Surrogate-model predictions

[ML-HSE06] zinc-blende ZnTe, selenium on the tellurium site beside cadmium substituting for zinc: binding energy at E_F = mid-gap = 0.18 eV
[ML-HSE06] θ-Al2O3, F_i interstitial beside Y replacing an Al atom: binding energy (positive if they attract) (between neutral defects) = 0.7 eV
[ML-estimated HSE06] Hf0.5Zr0.5O2 in hafnia's polar orthorhombic form, with Hf and Zr in alternate (001) planes, Fe_i defect directly beside Al on the Zr sublattice: stabilization energy of the pair in Al_Zr(-1) + Fe_i(+3) → Al_Zr–Fe_i(+2) = 1.62 eV
[surrogate HSE06] wurtzite GaN, complex of La in place of one Ga atom and Sc in place of one Ga atom: binding energy with the Fermi level at the valence band's top = 0.08 eV
[surrogate HSE06] bulk hexagonal BN, indium atom occupying a boron site paired with oxygen at a nitrogen site (remark: shallow levels aren't counted): ε(0/-1) above the valence band maximum = 3.87 eV
[ML-estimated HSE06] low quartz (SiO2), extra Cr atom between lattice sites directly beside Lu occupying one Si site: binding energy for E_F pinned at the conduction band's bottom = 0.12 eV
[estimated HSE06] diamond-cubic Ge [Fd-3m], Be occupying one Ge site and a single Ag atom replacing Ge on neighbouring sites (remark: shallow levels aren't counted): transition level for 0/-1 relative to the VBM = 0.09 eV
[ML-HSE06] bixbyite In2O3, S_O-Zr_In complex: association energy for S_O(+2) + Zr_In(+1) → S_O–Zr_In(+3) = -0.81 eV